Estimates, from a fitted model

# ML-estimated work function Φ [eV]; ML-estimated enthalpy of formation [eV/atom]
Dy0.8Ho0.2: 3.22 -0.07
RbSc<sub>9</sub>Te<sub>6</sub>Se<sub>8</sub>: 4.36 -1.7
MnTi<sub>2</sub>Se<sub>6</sub>: 5.24 -1.0
Si<sub>8</sub>H<sub>9</sub>: 4.64 0.06
Zr<sub>0.88</sub>Ba<sub>0.12</sub>Ga<sub>6</sub>: 4.19 -0.34
La<sub>0.51</sub>Ca<sub>0.49</sub>B<sub>6</sub>: 2.78 -0.46
Li₂Sc₄ZnSiGe₃: 3.63 -0.75
CoSO2: 5.39 -1.2
CeC<sub>6</sub>: 3.32 -0.13
P-3m1 ZrO<sub>0.31</sub>Se<sub>1.69</sub>: 5.15 -1.8
MoN<sub>2</sub>: 4.46 -0.25
Cs<sub>2</sub>Ho<sub>7</sub>: 2.23 0.01
PPt<sub>3</sub>: 5.23 -0.37
Yb<sub>0.98</sub>Sm<sub>0.02</sub>: 2.60 -0.04
Na<sub>6</sub>NiS<sub>4</sub>: 3.71 -1.1
AgH<sub>4</sub>Si<sub>2</sub>S<sub>2</sub>N<sub>3</sub>: 5.06 -0.56
Ta2CuO6: 6.17 -2.6
P63mc SbSeCl: 5.19 -0.56
P-31c Al5Se6: 5.08 -1.0
Sc<sub>4</sub>In<sub>5</sub>: 3.87 -0.54
NiIr<sub>2</sub>O<sub>4</sub>: 5.34 -0.9
CH<sub>5</sub>P<sub>2</sub>SnBr<sub>3</sub>: 4.77 -0.32
Ga<sub>4</sub>Se<sub>3</sub>: 4.58 -0.59
In<sub>0.96</sub>Sb<sub>0.04</sub>: 4.12 -0.04
MgHg(SeCN)<sub>4</sub>: 5.20 0.15
LaPb5: 3.90 -0.36
ZrC<sub>0.637</sub>In<sub>0.273</sub>: 3.48 -0.9
KRh<sub>2</sub>Bi<sub>2</sub>: 1.86 -0.28
Lu<sub>5</sub>Fe<sub>3</sub>Ir<sub>2</sub>: 3.31 -0.46
Ca<sub>2</sub>CdSe<sub>3</sub>: 4.38 -1.7
Rh0.8Si0.2: 4.96 -0.38
Te2SAs2: 5.09 -0.10